Surrogate-model predictions:

When a-Al₀.₇₁Si₀.₂₉OxNy (N/(N+O) = 0.4) is calculated with ML-DFT-r2SCAN (remark: a learned potential made the glass), the static k value is 9.

We ran ML-r2SCAN, averaged at 300 K, over all directions on cubic BePo (No. 216) and found that its ⟨mh*⟩ is 0.3 m0.

We ran ML-r2SCAN+U on CoPd2ZrO6 (P2/m) and found that its estimated band gap Eg is 0.0 eV.

When the orthorhombic LiY₄NiO₈(1 1 0) surface (No. 65) (from the bulk band edges) is calculated with ML-DFT-HSE06, the E_vac − E_VBM is 5.0 eV.